Machine-learning estimates, not calculations

Task: estimate the ML-estimated r2SCAN+rVV10 result for cubic holmium monotelluride (100) on cubic niobium-germanium(110).
Answer: work of separation 2.22 J/m²

Task: estimate the ML-estimated r2SCAN+rVV10 result for tetragonal titanium trialuminide (101) on orthorhombic dysprosium chloride (021) (remark: this method failed a lab check: work of separation).
Answer: work of separation 0.78 J/m²

Q: What does ML-estimated r2SCAN+rVV10 give for hexagonal nickel antimonide (10-10) on tetragonal Ta3B2(100)?
A: The work of separation is 2.72 J/m².

Q: What does ML-estimated r2SCAN+rVV10 give for cubic HoMg(100) on cubic Ti3InN(100)?
A: The work of separation is 2.59 J/m².

Q: What does ML-estimated r2SCAN+rVV10 give for hexagonal PtSb(10-10) on monoclinic niobium triselenide (001)?
A: The work of separation is 0.51 J/m².

Task: estimate the ML-estimated r2SCAN+rVV10 result for rhombohedral PdCoO2(01-15) on monoclinic molybdenum dioxide (010).
Answer: work of separation 1.65 J/m²

Q: What does ML-estimated r2SCAN+rVV10 give for cubic LaPt2(110) on cubic TmTl(100)?
A: The work of separation is 3.25 J/m².

Task: estimate the ML-estimated r2SCAN+rVV10 result for trigonal Co2AlSi2(01-11) on orthorhombic hafnium disilicide (021).
Answer: work of separation 2.58 J/m²

Q: What does ML-estimated r2SCAN+rVV10 give for orthorhombic SrSn(001) on tetragonal yttrium orthovanadate (110) (remark: this method failed a lab check: work of separation)?
A: The work of separation is 0.65 J/m².

Task: estimate the ML-estimated r2SCAN+rVV10 result for orthorhombic CaAg(010) on cubic rubidium oxide (111) (remark: this method failed a lab check: work of separation).
Answer: work of separation 0.61 J/m²

Task: estimate the ML-estimated r2SCAN+rVV10 result for cubic chromium(110) on orthorhombic titanium monosilicide (110).
Answer: work of separation 3.29 J/m²

Q: What does ML-estimated r2SCAN+rVV10 give for cubic niobium nitride (100) on hexagonal aluminum diboride (0001)?
A: The work of separation is 3.09 J/m².

Task: estimate the ML-estimated r2SCAN+rVV10 result for orthorhombic Rb2PtS2(013) on rhombohedral silver indium oxide (01-12).
Answer: work of separation 0.86 J/m²

Q: What does ML-estimated r2SCAN+rVV10 give for cubic ThRh3(100) on cubic cesium lead fluoride (100) (remark: this method failed a lab check: work of separation)?
A: The work of separation is 1.45 J/m².

Q: What does ML-estimated r2SCAN+rVV10 give for orthorhombic Hf3AlN(001) on hexagonal lutetium(0001)?
A: The work of separation is 3 J/m².

Task: estimate the ML-estimated r2SCAN+rVV10 result for sinoite-structured disilicon dinitride oxide (110) covered by cerium(001) (remark: this method failed its lab check).
Answer: work of separation 2.52 J/m²

Task: estimate the ML-estimated r2SCAN+rVV10 result for Fd-3m YNi2(110) on Pna21 CdP2(100) (remark: this method failed a lab check: work of separation).
Answer: work of separation 2.08 J/m²

Task: estimate the ML-estimated r2SCAN+rVV10 result for cubic LaMg3(110) on orthorhombic molybdenum trioxide (100) (remark: this method failed a lab check: work of separation).
Answer: work of separation 4.15 J/m²

Q: What does ML-estimated r2SCAN+rVV10 give for monoclinic tantalum triselenide (001) on cubic potassium iodide (110) (remark: this method failed a lab check: work of separation)?
A: The work of separation is 0.27 J/m².

Task: estimate the ML-estimated r2SCAN+rVV10 result for I4/mcm CuAl2(211) on I-43d Th3P4(110) (remark: this method failed a lab check: work of separation).
Answer: work of separation 1.89 J/m²

Q: What does ML-estimated r2SCAN+rVV10 give for tetragonal indium bismuthide (001) on cubic yttrium dodecaboride (100)?
A: The work of separation is 1.01 J/m².

Task: estimate the ML-estimated r2SCAN+rVV10 result for hexagonal Zr5Si3(10-11) on titanium disilicide (111) [Fddd].
Answer: work of separation 3.11 J/m²

Q: What does ML-estimated r2SCAN+rVV10 give for C2/m Nb2Se(001) on P63/mmc Hf(0001)?
A: The work of separation is 2.62 J/m².

Task: estimate the ML-estimated r2SCAN+rVV10 result for cubic LaNi2(110) on tetragonal zinc diphosphide (001) (remark: this method failed a lab check: work of separation).
Answer: work of separation 1.85 J/m²

Task: estimate the ML-estimated r2SCAN+rVV10 result for Pm-3m Po(100) on Fm-3m Yb(111).
Answer: work of separation 1.73 J/m²

Q: What does ML-estimated r2SCAN+rVV10 give for hexagonal Pm(0001) on hexagonal calcium monophosphide (10-10) (remark: this method failed a lab check: work of separation)?
A: The work of separation is 1.83 J/m².

Q: What does ML-estimated r2SCAN+rVV10 give for rhombohedral aluminum fluoride (11-20) on tetragonal AlGaAs2(100) [zincblende (110)]?
A: The work of separation is 0.76 J/m².

Task: estimate the ML-estimated r2SCAN+rVV10 result for cubic lead sulfide (100) on tetragonal magnesium fluoride (110).
Answer: work of separation 0.39 J/m²

Task: estimate the ML-estimated r2SCAN+rVV10 result for cubic YPd3(111) on cubic SiGe(110) (remark: this method failed a lab check: work of separation).
Answer: work of separation 2.68 J/m²

Task: estimate the ML-estimated r2SCAN+rVV10 result for tetragonal lanthanum fluorosulfide (001) on orthorhombic Ba2PdF6(100).
Answer: work of separation 0.9 J/m²

Q: What does ML-estimated r2SCAN+rVV10 give for Ru-terminated caesium chloride-structured ruthenium monosilicide (111) covered by Pt3Sn(111) (remark: this method has passed no lab check, and failed one on pairs that react)?
A: The work of separation is 3.1 J/m².

Task: estimate the ML-estimated r2SCAN+rVV10 result for cubic thorium monoselenide (100) on cubic strontium oxide (100) (remark: this method failed a lab check: work of separation).
Answer: work of separation 0.5 J/m²